The numbers that follow are not calculations or measurements: all are machine-learned estimates of what the specified method would give. Some random noise has been added.

Note on the Ag(111)/Ti-ended Mn5Si3-structured Ti5Si3(10-11) interface after the addition of 6.6 atoms/nm² of carbon (remark: not checked against measurements): relaxed work of separation with surrogate r²SCAN is about 1.1 J/m^2.
We report the surrogate r2SCAN+rVV10 work of separation (relaxed, with the impurity staying on whichever surface gives the lower energy) for the Ru(0001)/Si-ended X1 oxyorthosilicate-structured La2SiO5(010) boundary decorated with chlorine at an areal density of 8.1 nm^-2 (remark: this method failed a lab check: a work of adhesion's change between two substrates) as 0.9 J/m^2.
For the vacancy–tin complex (V_{W}–Sn_{W}) in tungstenite (tungsten disulfide) (P6_3/mmc), the surrogate HSE06 Eb (> 0 is attractive) for neutral pair from neutral constituents is 0.8 eV.
Density functional theory with surrogate HSE06 puts the binding energy (positive if they attract) (between neutral defects) for Sr replacing Si neighboring vanadium at an interstitial site in zincblende Si0.5Ge0.5 (F-43m, alloy in an ordered configuration) at 2.6 eV.
System: RuAl(110) bonded to CrB-structured NbB(111) with 4.9 atoms/nm² of nitrogen in between (remark: this method has passed no lab check, and failed one on pairs that react); functional: surrogate r2SCAN+rVV10; interfacial work of separation: about 3.4 J/m^2.
For reference, the surrogate HSE06 binding energy (positive if they attract) (between neutral defects) for C on O's site next to interstitial Cu in rutile TiO2 (P42/mnm) is 2.1 eV.
